Values estimated by a neural network for known or invented materials (not simulated directly):

- PtGe2 on Ga2AsSb(001): ML-r²SCAN with HSE06 band edges (remark: this method failed a lab check) n-type Schottky barrier 0.3 eV
- AlGaN<sub>2</sub>(000-1) covered by WIr: ML-r²SCAN with HSE06 band edges (remark: this method failed a lab check) n-type Schottky barrier 2.1 eV